Ba0.5Sr0.5Sn0.25Ge0.75O3/KNbO3 on KTa0.5Nb0.5O3(001) was studied in an ML model of a dielectric-dependent hybrid with spin–orbit coupling (remark: this method failed a lab check), where its CBO (KNbO$_{3}$ − Ba$_{0.5}$Sr$_{0.5}$Sn$_{0.25}$Ge$_{0.75}$O$_{3}$) equals 0.77 eV.